Values estimated by a neural network for known or invented materials (not simulated directly)

| compound | symmetry | method | result |
|---|---|---|---|
| SrZn3Hf4 | P21/m | ML-r2SCAN | rms Fermi velocity 2.82 ×10⁵ m/s |
| rhombohedral (IrH$_{3}$SeH)$_{3}$PSe$_{4}$ | R3c | ML-r2SCAN + spin-orbit coupling | valence spin splitting 43.25 meV |